Machine-learning estimates, not calculations

| compound | functional | work of separation [J/m²] |
|---|---|---|
| orthorhombic PdGe (011) on a L12 NbIr3 (100) substrate | surrogate r²SCAN+rVV10 | 3.55 |
| Immm V3B4(110) on Pm-3m ScPd3(110) | surrogate r²SCAN+rVV10 | 3.62 |
| hexagonal Tc (10-10) on a NiAs-type RhTe (10-10) substrate | surrogate r²SCAN+rVV10 | 2.52 |
| cubic V3Si (110) on an orthorhombic RuB2 (110) substrate | surrogate r²SCAN+rVV10 | 4.76 |